1. Ba3Sc4O9 (R-3, #148): ML-r2SCAN εs 27.6
2. Ag2CdSiSe2S2 (C2, #5): ML-r2SCAN εs 9.8
3. La2Be2PbO7 (P-421m, #113): ML-r2SCAN εs 16.5
4. SrMgAs3O2N5 (P21/c, #14): ML-r2SCAN εs 10.3
5. Be3Ge9O36C (R3m): ML-r2SCAN εs 5.10
6. lanthanum orthovanadate (LaVO4) (I41/amd, #141): ML-r2SCAN εs 11.9
7. ZnCo3(P2O7)2 (P21/c, #14): ML-r²SCAN+U and HSE06 εs 7.9
8. Ca2Mg3Po3P2Pd (P-1, #2): ML-r²SCAN and r²SCAN+rVV10 εs 17.6
9. Ba4Al6O13 (I-43m): ML-r2SCAN εs 9.6
10. Ba24OsV7O40 (I-4m2, #119): ML-r²SCAN+U and HSE06 εs 23.5
11. BiRuO4 (Pc, #7): ML-r²SCAN and PBEsol+U εs 70
12. CaDy2O4 (Cm, #8): ML-r2SCAN εs 19.2
13. Y36CrMo5O72 (P-1, #2): ML-HSE06 εs 24.0
14. CuGaSeTe (C2/m, #12): ML-r2SCAN εs 12.6
15. LiScGe2O6 (P21/c, #14): ML-r2SCAN εs 11.5
16. Rb4YTe2PdO6 (P1, #1): ML-r2SCAN εs 9.9
17. CaV2O2F8 (C2/m): ML-r²SCAN and r²SCAN+rVV10 εs 5.26
18. bixbyite-type diterbium trioxide: ML-r2SCAN εs 13.0
19. Ga2SiSe (I-42d, #122): ML-r²SCANh εs 13.5
20. K2CrMo2F16 (Fm-3m): ML-r²SCAN+U and HSE06 εs 4.81
21. HfZrOs4Si2 (P4/mmm, #123): ML-r2SCAN εs 50.3
22. K4CaPbO4 (P1, #1): ML-r2SCAN εs 8.9
23. LaPS4 (I41/acd, #142): ML-r2SCAN εs 10.0
24. TlPbZrTaO6 (Pmn21, #31): ML-r2SCAN εs 91
25. Na3Tl2InO6 (C2/m, #12): ML-r2SCAN εs 13.3
26. HfZrN2O (C2221, #20): ML-r2SCAN εs 25.3
27. CaB2O2(OH)4 (C2/c): ML-r2SCAN εs 7.5
28. CdB2O4 (P21/c): ML-r2SCAN εs 11.7
29. LHO (La2Hf2O7) (Fdd2, #43): ML-r²SCANh εs 26.6
30. BaSr3Sn2 (Pmc21): ML-r2SCAN εs 25.2
31. Sr2InRuO6 (P21/c, #14): ML-r²SCAN and HSE06 εs 20.0
32. VFe3Bi3SbS10 (P-43m): ML-r2SCAN εs 29.8